Surrogate-model predictions

| formula | functional | remark | work of separation [J/m²] |
|---|---|---|---|
| Pd3S (111)/VRh3 (110) interface | ML-predicted r2SCAN+rVV10 | - | 4.21 |
| Nb3Al2C (100)/NbAs (001) interface | ML-predicted r2SCAN+rVV10 | - | 4.54 |
| In (001)/GaSb (100) interface | ML-predicted r2SCAN+rVV10 | this method failed a lab check: work of separation | 1 |
| Zr (10-11)/NiSb (0001) interface | ML-predicted r2SCAN+rVV10 | - | 3.97 |
| P63/mmc AuSn(10-11) on R-3 ZnPdF6(12-32) | ML-predicted r2SCAN+rVV10 | this method failed a lab check: work of separation | 2.39 |
| AuSn4 (010)/V2B3 (010) interface | ML-predicted r2SCAN+rVV10 | - | 3.09 |
| Fd-3m SrPd2(100) on Pnma CaZrO3(010) | ML-predicted r2SCAN+rVV10 | this method failed a lab check: work of separation | 1.47 |
| Co2FeGa (100)/PtGe2 (110) interface | ML-predicted r2SCAN+rVV10 | - | 3.11 |
| P63/mmc Ti3Al(0001) on I-42d AgAlS2(103) | ML-predicted r2SCAN+rVV10 | this method failed a lab check: work of separation | 2.54 |
| P4/mmm FePd(001) on Fd-3m Ge(100) | ML-predicted r2SCAN+rVV10 | this method failed a lab check: work of separation | 2.85 |
| BaCu2O2 (100)/trigonal La2O3 (0001) interface | ML-predicted r2SCAN+rVV10 | - | 0.84 |
| ThN (100)/PrH2 (110) interface | ML-predicted r2SCAN+rVV10 | - | 1.3 |